Surrogate-model predictions

Compound & Functional & Remark & Work of separation [J/m²] \\
\hline
P63/mmc Ti2InN(0001) on R-3c Al2O3(01-12) & ML-predicted r2SCAN+rVV10 & this method failed a lab check: work of separation & 2.44 \\
hexagonal CrSb (10$\bar{1}$0) with a D03 Fe$_3$Al (100) overlayer & ML-predicted r2SCAN+rVV10 & - & 3.23 \\
cubic GaN (110) with an orthorhombic Ca$_2$SnO$_4$ (010) overlayer & ML-predicted r2SCAN+rVV10 & - & 2.33 \\
Heusler Co$_2$FeSi (111) with a CsCl-type NdHg (111) overlayer & ML-predicted r2SCAN+rVV10 & - & 2.98 \\
tetragonal Hf$_2$Ge (112) with a hcp Er (0001) overlayer & ML-predicted r2SCAN+rVV10 & - & 3.03 \\
P-3m1 Sc2C(0001) on Fm-3m NaH(100) & ML-predicted r2SCAN+rVV10 & this method failed a lab check: work of separation & 1.04 \\
orthorhombic LaInO$_3$ (001) with a rhombohedral Ni$_3$S$_2$ (01$\bar{1}$2) overlayer & ML-predicted r2SCAN+rVV10 & this method failed a lab check: work of separation & 1.29 \\
orthorhombic LaYO$_3$ (110) with a hexagonal Ti (0001) overlayer & ML-predicted r2SCAN+rVV10 & this method failed a lab check: work of separation & 2.16 \\
Ru(0001) on Zr-ended SrZrO3(101) (orthorhombic perovskite structure) & ML-predicted r2SCAN+rVV10 & this method failed a lab check: a work of adhesion's change between two substrates & 1.61 \\
body-centered tetragonal In (101) with a L12 NbIr$_3$ (100) overlayer & ML-predicted r2SCAN+rVV10 & - & 3.78 \\
orthorhombic La$_2$TiO$_5$ (100) with an orthorhombic LaScO$_3$ (100) overlayer & ML-predicted r2SCAN+rVV10 & - & 1.92 \\
monoclinic Ba$_2$ZnO$_3$ (010) with a tetragonal CuInSe$_2$ (101) overlayer & ML-predicted r2SCAN+rVV10 & - & 0.53 \\